ML estimates for materials that may not exist.

With ML-r2SCAN, we obtain for Nb$_{3}$CrSn$_{4}$Ir$_{4}$ (space group Amm2) an ω$_{p}$ of 1.96 eV. Calculations on the NiAl(110)–1L-PtS$_{2}$ interface with ML-r2SCAN+rVV10 yield a work of adhesion W$_{adh}$ for rigid separation of 1.35 J m⁻². Calculations on ZnP5 (space group P4/mmm) with ML-r2SCAN yield an electron-phonon resistivity at 300 K of 22.1 μΩ cm. With ML-r2SCAN, we obtain for Ag$_{2}$Te$_{2}$Mo$_{3}$SeO$_{16}$ (space group C222$_{1}$) a high-frequency dielectric constant ε$_{∞}$ (r2SCAN) of 4.58. Calculations on Fm$\bar{3}$m Ca(111)/Pnma Ru$_{2}$Si(010), lattice match 2 with ML-r2SCAN+rVV10 (remark: this method failed a lab check) yield a work of separation of 2.65 J m⁻². Calculations on a S vacancy in olivine-type Mg$_{2}$SnS$_{4}$ (at the defect's most favorable μ limit) with ML-r2SCAN with HSE06 band edges (remark: further charges may be stable) yield a formation energy (E$_{F}$ = E$_{g}$/2) of 1.21 eV. Calculations on substitutional Mn on the Te site in Tl$_{3}$SiTe$_{3}$ (space group P$\bar{1}$) with ML-r2SCAN+rVV10 with HSE06 band edges (remark: further charges may be stable) yield a trap level E$_{t}$ − E$_{v}$ (0/1−) of 0.70 eV. Calculations on Ca$_{4}$RhAlMg$_{2}$ (space group R$\bar{3}$m) with ML-r2SCAN yield an ω$_{p}$ of 3.82 eV.